Estimates, from a fitted model

For each compound: ML-estimated band gap energy [eV]; ML-estimated Debye temperature [K]; ML-estimated atomic volume [Å^3]; ML-estimated melting temperature [kelvins]
Y2SnBi2O8: 2.96 372 14.3 1673
Ti5Ta0.5N0.5O12: 3.15 568 11.5 1741
CdS0.96Te0.04: 2.31 213 25 1603
Ca2ZnAs2 [Cmc21]: 1.50 327 24 1540
Nd2MnO4: 2.90 392 13.9 2016
BaPb4(PO4)6: 3.08 347 13.8 1246
AgBiSe1.8S0.2: 0.51 170 25 994
Fe1.04Te0.91Se0.09: 0.51 196 21 1192
TbScS3: 2.01 327 21 1742
Hg3AsSe4Cl: 2.15 144 26 770
Mn0.05Zn0.95Hg3Se2Cl4: 2.21 136 27 729
Sn2AgSbSe4: 0.69 174 26 837
Ho(AgTe)3: 0.60 158 27 1217
GeCr4Te7: 0.33 209 25 1156
Na2Cd(SiSe3)2: 2.69 187 26 918
Dy0.7VBi0.3O4: 2.82 368 13.7 1682
Pb2BaWO6: 3.12 223 16.1 1424
SrEu(IO3)5: 3.02 242 15.7 879
CuPdSeCl: 1.25 195 19.8 936
B0.06Si0.94: 0.90 596 19.1 1349
La6Ni3Au2O15: 1.99 347 13.3 1903
Na2Zn0.9Ba0.1Sn2S6: 2.85 214 26 932
Bi0.04Te0.06Pb0.9506Eu0.0294Se0.98: 0.34 169 29 1250
Al0.8B0.2N: 5.91 955 9.7 2114